1. triclinic Cs4Ca3LaSnSb3 (space group No. 2): ML-r²SCAN+rVV10 effective mass of a hole (m*h) 3.9 m0
2. orthorhombic ordered BaTe0.2Se0.8 (space group No. 71): ML-r²SCAN+rVV10 (remark: without LO-TO splitting) maximum zone-center phonon frequency (no LO-TO splitting) 148 cm-1
3. orthorhombic CaRu2GeN (space group No. 63): ML-r²SCAN plasma energy 3.47 eV
4. hexagonal C(0001) on a cubic CaO(100) substrate: ML-r²SCAN+rVV10 (remark: this method failed a lab check) work of separation 0.38 J/m2
5. tetragonal BaCu2GeS4 (space group No. 121), (110) facet: an ML model of the study of adsorption in HSE06+D4 (starting from r²SCAN+rVV10's structures) ΔE_H* (HSE06+D4) 0.24 eV
6. tetragonal LiAgIn2Te4 (space group No. 82): ML-r²SCAN+rVV10 predicted band gap 1.23 eV
7. Ta2C contact to AlSb(001): ML-r²SCAN with HSE06 band edges (remark: this method failed a lab check) n-type SBH 0.90 eV
8. C11H8Br3O7Re (space group P-1): ML-r²SCAN+rVV10 average electron effective mass 10.4 m0
9. Ga2O3(11−20) (corundum type)–Os(0001) interface: ML-r²SCAN+rVV10 (remark: this method failed a lab check) work of separation 2.01 J/m2
10. orthorhombic Rb2Pd3O4 (space group No. 69): ML-r²SCAN+rVV10 (remark: without LO-TO splitting) maximum zone-center phonon frequency (no LO-TO splitting) 577 cm-1
11. hexagonal TaB2(10-11) on a hexagonal PbI2(0001) substrate: ML-r²SCAN+rVV10 (remark: this method failed a lab check) work of separation 0.39 J/m2
12. monoclinic Fr4Rb2H4Au2SeI6 (space group No. 14), (10-1) facet: ML-r²SCAN+rVV10 surface energy per unit area 0.21 J/m2
13. Al0.5625In0.4375As/In0.25Ga0.75As0.4375Sb0.5625 heterojunction on a (001) InP substrate: ML-HSE06+SOC (remark: this method failed a lab check) electron barrier from In0.4375Al0.5625As into In0.25Ga0.75As0.4375Sb0.5625 -0.19 eV
14. monoclinic CdP2O6 (space group No. 15): ML-HSE ion-clamped dielectric constant 2.53
15. triclinic P15H12Ag2N4O6S (space group No. 2): ML-r²SCAN+rVV10 heat of formation -0.54 eV atom⁻¹
16. Cs2MnP4O12 (space group P21/c): ML-HSE predicted band gap 5.56 eV